EuO3Rh (space group I4/mcm, tetragonal) by ML-r2SCAN -> bare plasma frequency ωpl 1.20 eV
Pt2Ag5 (space group C2/m) by ML-r2SCAN -> bare plasma frequency ωpl 5.93 eV